Machine-learning estimates, not calculations

TiW (100) [bcc (100)] covered by MgPd (111) / ML-estimated r2SCAN+rVV10 / work of separation 3.6 J m-2
PdTe (0001) covered by Ni₃Ge (111) / ML-estimated r2SCAN+rVV10 / work of separation 2.4 J m-2